Ni3Ir3Ga2 (Pmmm); ML-r2SCAN; cohesion energy: 5.36 eV/atom